All values below are estimates from a machine-learned model of what the named method would give, not calculations or measurements. Some random noise has been added.

Applied to LaScO3(100) covered first with O at a dose of 9.8e14 cm^-2 and then with Al(001) (remark: this method failed a lab check: a work of adhesion's change between two substrates), surrogate r2SCAN+rVV10 gives the relaxed work of adhesion as 1.59 J m⁻².
Surrogate HSE06 predicts the complex binding energy for neutral defects (positive = bound) for the (La_Si–La_Si) defect complex in elemental silicon to be about 1.58 eV.
The surrogate HSE06 prediction for the binding energy (positive if they attract) (between neutral defects) of the Au_Zn-N_i associate in ZnO is 1.71 eV.
For F substituting for Si next to W substituting for Ge in zincblende Si0.5Ge0.5 (modeled as an ordered alloy), surrogate HSE06 gives the binding energy of the complex (neutral defects, positive if bound) as 2.50 eV.
Question: For the Sc_Si–Fe_i complex in zinc-blende Si0.5Ge0.5 (ordered alloy phase), what is the binding energy (positive if they attract) (between neutral defects) in surrogate HSE06? Answer: 1.4 eV.
Surrogate r2SCAN predicts the relaxed work of separation (cost per unit area of detaching the film, with the impurity on the more favourable face) for Sn(100) bonded to RuSi(110) with 3.5 atoms/nm² of Al in between (remark: not checked against measurements) to be 1.44 J m⁻².
Question: For the Bi-on-Ge substitution at the junction of Ti3Au (relaxed from COD 1510314) and Ge(110) (remark: an idealized interface), what is the interfacial segregation energy (energy at the preferred interface site, taking the semiconductor interior as zero) in surrogate r2SCAN? Answer: -1.5 eV.
With the surrogate HSE06 functional, the complex binding energy for neutral pair from neutral constituents (> 0 is attractive) for the aluminum–hafnium complex (AlCa–HfCa) in CaF<sub>2</sub> (Fm-3m, no. 225) works out to 0.10 eV.
Turning to Bi on a host lattice site at the boundary between Si(111) and a film of ScNi2Ga (relaxed from COD 1523490) (remark: an idealized interface), the surrogate r2SCAN segregation energy (minimum dopant energy over interface sites minus its energy within the semiconductor) amounts to -1.60 eV.
Using surrogate HSE06, we find that the binding energy (positive if they attract) (between neutral defects) for the (Cl_Si + Cr_i) complex in silicon is 1.9 eV.
At the surrogate r2SCAN level, the work of separation after relaxation for Ni(001)/Ta-ended ε-TaN-type TaN(0001) with O at 0.47 monolayer coverage between film and substrate (remark: not checked against measurements) is 2.0 J m⁻².
In the case of a Cu(i)-Y(Si) pair in zinc-blende Si0.5Ge0.5 (ordered alloy structure), the complex binding energy (positive means attraction) for neutral defects from surrogate HSE06 is 2.3 eV.
The short answer is that the surrogate HSE06 Eb (energy cost of separating the pair) for neutral pair from neutral constituents for a Ta–Ga defect pair (Ta_Si–Ga_Si) in diamond cubic Si is 1.3 eV.
What does surrogate r2SCAN give for the segregation energy (final minus initial energy as the dopant leaves the semiconductor interior for the best interface site) of one Ag atom in an interstitial position at an interface site in the NbO (relaxed from COD 1010410)/Si(111) stack (remark: an idealized interface)? -1.7 eV.
Modelling the Au(i)–H(i) center in bromellite (BeO) with surrogate HSE06, one finds that the complex binding energy (positive if bound) for neutral pair from neutral constituents is 4.1 eV.
